At the ML-DFT-r2SCAN level, a-HfO2 with a largely disordered BaW overlayer (remark: a learned potential made the glass; this method failed a lab check) shows a WF_eff of 3.28 eV.
According to ML-DFT-r2SCAN, a-HfSiO4 with a Bi3Ni overlayer, interfacial oxygen 4.5 nm⁻² (remark: a learned potential made the glass; this method failed a lab check) has a WF_eff of 5.01 eV.
At the ML-DFT-r2SCAN level, a-HfSiO4 with a largely disordered BaTa overlayer, interfacial oxygen 2 nm⁻² (remark: a learned potential made the glass; this method failed a lab check) shows a WF_eff of 3.47 eV.
According to ML-DFT-r2SCAN, a-HfO2 with an IrOs overlayer, interfacial oxygen 2 nm⁻² (remark: a learned potential made the glass; this method failed a lab check) has a WF_eff of 4.87 eV.
According to ML-DFT-r2SCAN, a-HfO2 with a crystalline Nb3Ru overlayer, interfacial oxygen 7 nm⁻² (remark: a learned potential made the glass; this method failed a lab check) has a WF_eff of 4.20 eV.
According to ML-DFT-r2SCAN, a-HfO2 with an Ir3Y overlayer (remark: a learned potential made the glass; this method failed a lab check) has a WF_eff of 3.95 eV.
At the ML-DFT-r2SCAN level, BiBa on amorphous SiO2 (remark: a learned potential made the glass; this method failed a lab check) shows a WF_eff of 3.00 eV.
According to ML-DFT-r2SCAN, a-ZrO2 with a Bi3In overlayer (remark: a learned potential made the glass; this method failed a lab check) has a WF_eff of 4.21 eV.